Learned estimates of DFT results for possibly hypothetical materials (not simulated directly):

When H32C35Br2N2O7 [P-4m2] is calculated with ML-r2SCAN+rVV10, the conduction-band effective mass is 10 m_e.
We ran ML-DFT (r2SCAN) on Ag₃K₂P₃O₁₀ [C2/c, #15] and found that its conduction-band effective mass is 0.6 m_e.
We ran ML-r2SCAN+rVV10, without spin-orbit coupling, over all directions on Ca₄P₂O [I4/mmm, #139] and found that its conduction-band effective mass is 0.4 m_e.
We ran ML-HSE06 with spin-orbit coupling where it matters, over all directions on ScMgCsSe₃ [P2₁/m, #11] (carriers: electrons) and found that its conduction-band effective mass is 0.9 m_e.
We ran ML-r2SCAN+rVV10 on Ge3H5N5O [P-6] and found that its conduction-band effective mass is 0.4 m_e.
We ran ML-r2SCAN+rVV10 on C₇H₁₂Ag₃N₃O₆S [P1̄, #2] and found that its conduction-band effective mass is 4 m_e.
We ran ML-DFT (r2SCAN) on ScLaGe₂O₇ [C2, #5] and found that its conduction-band effective mass is 0.5 m_e.
We ran ML-DFT (r2SCAN) on Ag2InSbO6 [P21/c] and found that its conduction-band effective mass is 6 m_e.
We ran ML-DFT (r2SCAN) on VCaSbO₆ [P3̄1c, #163] and found that its conduction-band effective mass is 1.4 m_e.
When YSr₂F₇ [Cm, #8] is calculated with ML-DFT (r2SCAN), the conduction-band effective mass is 0.7 m_e.
We ran ML-DFT (r2SCAN) on SrBa₃As₂N₆ [P3̄m1, #164] and found that its conduction-band effective mass is 0.5 m_e.
When Rh₁₆TmY₇O₃₆ [P2₁/c, #14] is calculated with ML-DFT (r2SCAN), the conduction-band effective mass is 2.4 m_e.
When ZnSiTeO₆ [P3̄1c, #163] is calculated with ML-DFT (r2SCAN), the conduction-band effective mass is 0.4 m_e.
When CdBiS₂I [P1̄, #2] is calculated with ML-r2SCAN+rVV10, the conduction-band effective mass is 0.5 m_e.
When Cd₂SrNF₃ [P3₁21, #152] is calculated with ML-DFT (r2SCAN), the conduction-band effective mass is 0.4 m_e.
When Li₄Sn₂TeRuO₁₂ [P1, #1] is calculated with ML-r2SCAN, without spin-orbit coupling, over all directions, the conduction-band effective mass is 7 m_e.